# Values estimated by a neural network for real and hypothetical materials

ML-r²SCAN+rVV10 run on orthorhombic Fr2LiAlBi2 (space group Ibam) finished: bulk modulus K = 17.9 GPa
ML-r²SCAN+rVV10 with HSE06 band edges run on single-layer phosphorene on an AuAl2 (111) electrode (remark: this method failed a lab check) finished: Schottky barrier to the conduction band = 0.42 eV